Estimates, from a fitted model

Columns: ML-estimated formation enthalpy [eV per atom]; ML-estimated melting point [kelvin]; ML-estimated Debye temperature θ_D [K]
Cs4NbO5Rb: -2.1 1064 160
Fe2Se3: -0.35 1050 210
KAlCH2O5: -2.1 896 480
PbMnO3 (R-3): -1.6 1360 310
Mg2AsHO5: -2.3 1416 550
O4SiTl4: -1.5 836 150
Co3S2: -0.41 1340 430
Li8O19Rb6Te3Y2: -2.2 1326 380
Co6Eu: -0.03 1524 330
AsF10Nb: -2.7 312 210
Na5TlO4: -1.4 1183 340
As3Ho5: -1.4 2307 260
Re3C: -0.10 2851 440
I4La (C2/m): -1.5 864 120
Eu0.15Sr0.85I2: -1.9 938 130
LuNaO12P4: -2.8 1245 430